Learned estimates of DFT results for materials that may not exist (not first-principles results).

Task: estimate the ML-r²SCAN+rVV10 with HSE06 band edges result for barium magnesium niobate (11-20) [P-3m1] on an antimony trisulfide (100) [Pnma] substrate.
Answer: valence band step from Sb2S3 to Ba3MgNb2O9 -1.81 eV

Task: estimate the ML-HSE06+SOC result for In0.1875Al0.125Ga0.6875As0.375P0.625/Si0.1875Ge0.8125 on Ge(110) (remark: this method failed a lab check).
Answer: conduction band step from In0.1875Al0.125Ga0.6875As0.375P0.625 to Si0.1875Ge0.8125 -0.26 eV

Q: What does ML-DFT-HSE06 give for P_Ga in BGa3P4 (#215) (remark: further charges may be stable)?
A: The donor level (+/0) above Ev is 1.25 eV.

Task: estimate the ML-r²SCAN+rVV10 result for a-GeAsSe (atomic ratio Ge:As:Se = 24:29:47) (remark: a learned potential made the glass).
Answer: modulus of elasticity 21.1 GPa